Approximate values: calculated results with some random noise added.

Evaluating the energy at the P site in the second atomic layer of InP relative to the main interface site for substitutional Bi on the As or P site at the In0.5Ga0.5As/InP(001) heterointerface (1.43×10¹⁴ atoms/cm²) with approximate r2SCAN gives about 0.00 eV.
The approximate HSE06 functional places the site energy w.r.t. the main interface site (substitutional, bulk-like Si) for an interfacial Ga_Ge or Ga_Si defect in the Si0.5Ge0.5/Si(110) heterostructure (1.19×10¹⁴ atoms/cm²) (remark: the alloy is an ordered stand-in) at 0.36 eV.
With approximate r2SCAN, the site energy w.r.t. the main interface site (substitutional, bulk-like Si) for an interfacial As_Ge or As_Si defect in the Si0.5Ge0.5/Si(111) heterostructure (1.95×10¹⁴ atoms/cm²) (remark: the alloy is an ordered stand-in) is 0.0 eV.
Entry for Se in place of As or P at the interface of In0.5Ga0.5P on GaAs(001) (1.56×10¹⁴ per cm²): approximate r2SCAN energy at the P site in the second atomic layer of In0.5Ga0.5P relative to the main interface site = about 0.0 eV.
Going by approximate r2SCAN, the dopant energy on the As sublattice deep inside In0.5Al0.5As, relative to the primary interface site for Se in place of As or P at the interface of In0.5Al0.5As on InP(001) (1.43×10¹⁴ per cm²) should be 0.1 eV.
The short answer is that the approximate r2SCAN energy of the impurity replacing As in the third atomic layer of GaAs with respect to the main interface site for substitutional S on the As or P site at the In0.5Ga0.5P/GaAs(001) heterointerface (1.56×10¹⁴ atoms/cm²) is 0.2 eV.
Approximate HSE06 puts the dopant energy on the Ge sublattice deep inside Si0.75Ge0.25, relative to the primary interface site for Bi substituting for Ge or Si at the Si/Si0.75Ge0.25(001) interface (1.66×10¹⁴ atoms/cm²) (remark: the alloy is an ordered stand-in) at 0.0 eV.
